ML-HSE06 hybrid DFT predicts that the (31-40) Ba2Si2Bi3P5 surface (P-3, No. 147) (from the bulk band edges) has an ionization energy of 4.11 eV. ML-HSE06 hybrid DFT gives the (100) ZnBiAuF8 surface (P21/c, No. 14) (from the bulk band edges) an ionization energy of 9.55 eV. ML-r2SCAN+rVV10 gives the (0001) InMgS3 surface (P-31m, No. 162) (from the bulk band edges) an ionization energy of 6.98 eV. ML-HSE06 hybrid DFT predicts that the (11-1) surface of CsTi2H2F11 (P-1) (from the bulk band edges) has an ionization energy of 11.18 eV. ML-r2SCAN meta-GGA gives the (100) YIG surface (Ia-3d, No. 230) (from the bulk band edges) an ionization energy of 5.64 eV. ML-r2SCAN meta-GGA predicts that the (110) CaTiGeO5 surface (C2/c, No. 15) (from the bulk band edges) has an ionization energy of 7.78 eV. ML-r2SCAN+U predicts that the (010) BaCr2(As2O7)2 surface (P-1, No. 2) (from the bulk band edges) has an ionization energy of 6.76 eV. ML-HSE06 hybrid DFT predicts that the (001) CaSbO2Br surface (P21/m, No. 11) (from the bulk band edges) has an ionization energy of 6.71 eV. ML-HSE06 hybrid DFT predicts that the (11-23) CaAs2O6 surface (R3, No. 146) (from the bulk band edges) has an ionization energy of 8.89 eV. ML-r2SCAN meta-GGA predicts that the (100) ErVSe4 surface (I41/amd, No. 141) (from the bulk band edges) (remark: 4f levels left out) has an ionization energy of 6.23 eV. ML-r2SCAN meta-GGA predicts that the (100) surface of Sr2Mg3O5 (Pmmn) (from the bulk band edges) has an ionization energy of 4.41 eV. ML-r2SCAN meta-GGA predicts that the (001) surface of CrN (Immm) (from the bulk band edges) has an ionization energy of 4.38 eV. ML-HSE06 hybrid DFT predicts that the (101) RbFrS surface (P4/nmm, No. 129) (from the bulk band edges) has an ionization energy of 3.01 eV. ML-r2SCAN+rVV10 gives the (010) BaMgSnSe4 surface (Ama2, No. 40) (from the bulk band edges) an ionization energy of 4.90 eV. ML-r2SCAN meta-GGA gives the (20-1) uranyl selenite surface (P21/m, No. 11) (from the bulk band edges) an ionization energy of 7.64 eV. ML-r2SCAN+U gives the (100) CaV4O10·4H2O surface (P-1, No. 2) (from the bulk band edges) an ionization energy of 6.12 eV. ML-r2SCAN+rVV10 predicts that the (102) RbCd4As3 surface (P4/mmm, No. 123) (from the bulk band edges) has an ionization energy of 4.02 eV. ML-r2SCAN meta-GGA predicts that the (110) ZrCO4 surface (I41md, No. 109) (from the bulk band edges) has an ionization energy of 8.19 eV. ML-r2SCAN meta-GGA predicts that the (510) surface of Ge5Si (C2221) (from the bulk band edges) has an ionization energy of 4.89 eV. ML-HSE06 hybrid DFT predicts that the (310) Ca2Ag(AsO4)2 surface (C2/m, No. 12) (from the bulk band edges) has an ionization energy of 7.76 eV. ML-HSE06 hybrid DFT gives the (001) surface of Cs2LaAcO4 (P2/m) (from the bulk band edges) an ionization energy of 2.20 eV. ML-r2SCAN+rVV10 predicts that the (112) ordered Rb0.8K0.2Br surface (Immm, No. 71) (from the bulk band edges) has an ionization energy of 6.08 eV. ML-r2SCAN meta-GGA gives the (100) C4H4CdN6S4 surface (C2/c, No. 15) (from the bulk band edges) an ionization energy of 6.15 eV. ML-r2SCAN+rVV10 gives the (100) Cu5Be2Si2BS10 surface (I-4, No. 82) (from the bulk band edges) an ionization energy of 5.75 eV.